Approximate values: calculated results with some random noise added.

For Ca4As2O(001)/Bi4Ge3O12(100), the valence band lineup (Ca4As2O measured from Bi4Ge3O12) expected from approximate r2SCAN+rVV10 with HSE06 band edges is 2.60 eV.
Based on approximate r2SCAN (Ansatz, on a learned potential's structure, mesh ang: 32), the segregation energy normalised per defect for a (10-15) grain boundary in Ru with C in hole 1 and C in hole 3 is estimated at -1.33 eV.
For migration of the N interstitial in fcc platinum (Fm-3m, cubic), the 3D migration barrier at the approximate r2SCAN meta-GGA level of theory is 2.2 eV.
The entry for Ca on Hf's site next to interstitial Cu in monoclinic HfO2 (P21/c) records the approximate PBE0 binding energy (positive = bound) for Ca_{Hf}′′ + Cu_{i}′ → (Ca_{Hf}–Cu_{i})′′′ as about 0.22 eV.
The binding energy (positive = bound) for Te_{Si}•• + F_{i}′ → (Te_{Si}–F_{i})• that approximate HSE06 hybrid DFT assigns to Te on Si's site next to interstitial F in diamond cubic Si (Fd-3m) is about 1.93 eV.
